{"formula": "half-Heusler NbFeSb(100) on a cubic Cu3NbSe4(100) substrate", "xc": "ML-r2SCAN+rVV10", "remark": "this method failed a lab check", "work of separation [J/m²]": 1.68}
{"formula": "C2H8N8O6Ni", "sg": "C2/c", "xc": "ML-hybrid DFT (HSE06)", "predicted band gap [eV]": 4.01}
{"formula": "hexagonal WN(10-10) on top of tetragonal Ba2ZnN2(001), fit 2", "xc": "ML-r2SCAN+rVV10 with HSE06 band edges", "remark": "this method failed a lab check", "electron barrier [eV]": 1.13}
{"formula": "MnFe5Al4", "sg": "R-3m", "case": "(0001)-oriented surface", "xc": "ML-DFT (r2SCAN)", "work function [eV]": 4.26}
{"formula": "TmRh2Zn3", "sg": "Imm2", "case": "(101)-oriented surface", "xc": "ML-DFT (r2SCAN)", "adsorption energy of O by r2SCAN [eV]": -1.05}
{"formula": "interface of In0.375Ga0.625As0.375Sb0.625 with AlSb, pseudomorphic on InAs(001)", "xc": "ML-HSE06 + spin-orbit coupling", "remark": "this method failed a lab check", "electron barrier from the first layer into the second [eV]": 0.86}
{"formula": "WO(Bi2O7)", "sg": "Pnma", "xc": "ML-DFT (r2SCAN)", "hole mass [m_e]": 3.7}
{"formula": "amorphous silicon yttrium oxynitride (Si0.66Y0.34O1.012N0.545)", "xc": "ML-hybrid DFT (HSE06)", "remark": "a learned potential made the glass", "predicted gap with tail states [eV]": 4.49}
{"formula": "zircon-type NbBO4(110)/rhombohedral Bi2Te3(0001) stack", "xc": "ML-r2SCAN+rVV10 with HSE06 band edges", "valence offset (film less substrate) [eV]": -3.76}
{"formula": "CdTi5O11", "sg": "Pnma", "case": "Cd and Ti on each other's sites, charge: 0", "xc": "ML-DFT (r2SCAN)", "energy to exchange two nearby atoms [eV]": 1.58}
{"formula": "Re5Fe4", "sg": "P6_3/mcm", "xc": "ML-DFT (LDA)", "predicted band gap [eV]": 0.00}
{"formula": "monolayer WS2 supported on Cu(110)", "xc": "ML-r2SCAN+rVV10", "unrelaxed work of separation [J/m²]": 0.97}
{"formula": "Cu2GeO3", "sg": "Imm2", "case": "neutral V_O center, O-rich", "xc": "ML-DFT (r2SCAN)", "formation energy [eV]": 2.39}
{"formula": "CuPdO3", "sg": "P-1", "xc": "ML-DFT (r2SCAN)", "electron effective mass [electron masses]": 2.42}
{"formula": "amorphous Se0.4As0.3Ge0.23Pb0.07", "xc": "ML-DFT (r2SCAN)", "remark": "a learned potential made the glass", "static dielectric constant": 15.2}
{"formula": "Zr3In3Mo4Pt4Au2", "sg": "Cm", "xc": "ML-DFT (r2SCAN)", "shear modulus [GPa]": 64}